Estimates for ideal, clean interfaces

Zn2SnO4(010) [Imma] [spinel (110)] on CrSBr(001) [Pmmn]; estimated r2SCAN+rVV10; separation work 0.33 J m-2